Compound; Symmetry; Theory; Remark; Result
tetragonal Cd2AsPPd5Pt5; P4/mmm; ML-r2SCAN; -; vibrational free energy at 100 K 18.4 meV per atom
Fm-3m ScS(100) on an I4/m XeIF7(112) substrate; -; ML-r2SCAN+rVV10 with HSE06 band edges; this method failed a lab check; hole Schottky barrier 3.27 eV
R-3m RbLaS2(0001)/I-42d ZnSnP2(110) junction; -; ML-r2SCAN+rVV10; -; minimum interfacial distance 3.45 Å
monoclinic Y2FeAlO6; P21/c; ML-r2SCAN; -; vibrational free energy at 50 K 68.5 meV per atom
Nb2VSe9; P-1; ML-r2SCAN+rVV10; -; ZPE 31.7 meV per atom
monoclinic La2Y2In16Co3; C2/m; ML-r2SCAN; -; spin polarization of the current 21 %
Rh(111) on N-ended Ti3AlN(111) (antiperovskite structure); -; ML-r2SCAN+rVV10; this method failed a lab check; interfacial work of adhesion (bounded above by 2γ of the metal) 4.51 J m⁻²
GaSbP2S6; P21; ML-r2SCAN+rVV10; -; predicted band gap volume deformation potential 1.99 eV